Surrogate-model predictions

When Mg(i) in charge state +2 in 4H-SiC is calculated with surrogate r2SCAN, the kinetic barrier to long-range diffusion is 2.46 eV. When Hf on Zn moving with a neighbouring V_Zn [0] in ZnS (zinc-blende) is calculated with ML-predicted r2SCAN, the migration barrier is 1.62 eV. We ran ML-estimated HSE06 on vacancy-mediated N diffusion in CaF2 (Fm-3m) (fluorite-type, on F's site, paired with a vacancy of F, charge -1) and found that its migration barrier is 1.5 eV. When N migration by the interstitial mechanism in HfO2 (Pca21) (polar orthorhombic, charge +3) is calculated with surrogate r2SCAN, the migration enthalpy is 0.93 eV. When diffusing Fe interstitials, q = +2 in YOF (rhombohedral) is calculated with estimated HSE06, the migration barrier is 2.14 eV. We ran ML-estimated r2SCAN on the Ag_Si-V_Si pair in CoSi2 (Fm-3m) (fluorite-type) and found that its diffusion barrier is 1.88 eV. When Te_Ti bound to a nearest-neighbour Ti vacancy in TiN (rock-salt) is calculated with ML-estimated r2SCAN, the hopping barrier for long-range diffusion is 3.95 eV. We ran surrogate r2SCAN on mobile interstitial Y [+3] in ZnTe (zinc-blende) and found that its kinetic barrier to long-range diffusion is 1.32 eV. We ran estimated r2SCAN on Na migration by the interstitial mechanism in ZrO2 (P21/c) (monoclinic, charge +1) and found that its migration barrier is 2.03 eV. We ran surrogate HSE06 on W on the Si site paired with a Si vacancy in charge state +2 in Si (diamond-cubic) and found that its migration barrier is 2.21 eV. We ran ML-predicted r2SCAN on As_O + V_O complex in charge state -1 in MgO (rock-salt) and found that its kinetic barrier to long-range diffusion is 4.64 eV. We ran surrogate HSE06 on interstitial N carrying total charge +1 in bixbyite Y2O3 and found that its migration energy is 1.98 eV. When interstitially diffusing Br in charge state -1 in Sc2O3 (bixbyite) is calculated with ML-estimated r2SCAN, the migration barrier is 1.71 eV. We ran ML-r2SCAN on Bi substituting Ta and migrating via a Ta vacancy in TaN (P-6m2) (WC-type) and found that its migration energy is 4 eV. When interstitially diffusing Bi carrying total charge +3 in rutile SnO2 is calculated with ML-predicted r2SCAN, the hopping barrier for long-range diffusion is 1.49 eV. We ran estimated r2SCAN on Si-site Pd with an adjacent Si vacancy in NiSi (orthorhombic) and found that its migration energy is 1.7 eV.